Estimated by a model fitted to DFT

[ML-estimated r2SCAN+rVV10] P6₃/mmc Nb₂AlC(10-10) grown on R-3m Bi(01-12): work of separation = 1.6 J m-2
[ML-estimated r2SCAN+rVV10] Tl(0001)–Si-terminated FeSi-structured CoSi(111) interface (remark: this method has passed no lab check, and failed one on pairs that react): work of separation = 1.75 J m-2
[ML-estimated r2SCAN+rVV10] Al(001)–sinoite-structured Si₂N₂O(010) interface (remark: this method failed its lab check): work of separation = 1.76 J m-2
[ML-estimated r2SCAN+rVV10] Cmcm AgCuS(010) grown on P4mm BaTiO₃(100): work of separation = 0.51 J m-2
[ML-estimated r2SCAN+rVV10] Pt(111)–YB-terminated aluminium diboride-structured YB₂(11−21) interface (remark: this method has passed no lab check, and failed one on pairs that react): work of separation = 4.55 J m-2
[ML-estimated r2SCAN+rVV10] Ce(001) on NbSi2(0001) (C40 structure) (remark: this method has passed no lab check, and failed one on pairs that react): work of separation = 2.96 J m-2
[ML-estimated r2SCAN+rVV10] F-43m GaN(110) on Fm-3m KCl(100): work of separation = 0.38 J m-2
[ML-estimated r2SCAN+rVV10] Pnma LaScO3(100) on Fm-3m NaBr(110): work of separation = 0.96 J m-2
[ML-estimated r2SCAN+rVV10] I4/mcm Co₂B(101) grown on P-3m1 BaMg₂Sb₂(0001) (remark: this method failed a lab check: work of separation): work of separation = 1.69 J m-2
[ML-estimated r2SCAN+rVV10] Immm Sr2PdO3(001) on Pnma MoO3(100): work of separation = 0.86 J m-2
[ML-estimated r2SCAN+rVV10] P6₃/mmc C(0001) grown on Pnma Ca₃SiO(110) (remark: this method failed a lab check: work of separation): work of separation = 0.63 J m-2
[ML-estimated r2SCAN+rVV10] Sn(100)–rhombohedral perovskite-structured LaAlO₃(10−10) interface (remark: this method failed a lab check: a work of adhesion's change between two substrates): work of separation = 0.69 J m-2
[ML-estimated r2SCAN+rVV10] P63/mmc Re(10-10) on P63/mmc Ti3AlC2(0001): work of separation = 5.38 J m-2
[ML-estimated r2SCAN+rVV10] I4/mcm CuAl2(110) on Fm-3m Pt(100): work of separation = 5.19 J m-2
[ML-estimated r2SCAN+rVV10] Pm-3m Cu3Au(111) on Pm-3m ZrRu(110): work of separation = 3.67 J m-2
[ML-estimated r2SCAN+rVV10] Pm-3m CsAu(110) grown on R-3m Sr₂NBr(10-14): work of separation = 0.47 J m-2
[ML-estimated r2SCAN+rVV10] Fm-3m ThN(100) grown on Fm-3m RbCl(100) (remark: this method failed a lab check: work of separation): work of separation = 0.34 J m-2
[ML-estimated r2SCAN+rVV10] Im-3m Fe(100) grown on Pm-3m HoTl(111): work of separation = 2.83 J m-2
[ML-estimated r2SCAN+rVV10] Fm-3m Co₂MnSi(211) grown on Pnma PbBr₂(001) (remark: this method failed a lab check: work of separation): work of separation = 0.93 J m-2
[ML-estimated r2SCAN+rVV10] P6₃mc MoN(11-20) grown on C2/m Pt₃Si(11-1): work of separation = 3.74 J m-2
[ML-estimated r2SCAN+rVV10] Cmcm TiSi₂(001) grown on P4/mbm Nb₃B₂(100): work of separation = 3.9 J m-2
[ML-estimated r2SCAN+rVV10] P-6m2 MoP(10-10) grown on P4₂/mnm MgF₂(110) (remark: this method failed a lab check: work of separation): work of separation = 0.45 J m-2
[ML-estimated r2SCAN+rVV10] C2/c LaNbO₄(010) grown on Cmce P(010): work of separation = 0.34 J m-2
[ML-estimated r2SCAN+rVV10] Pa-3 PdSb2(110) on Fm-3m K2Pt(110) (remark: this method failed a lab check: work of separation): work of separation = 1.18 J m-2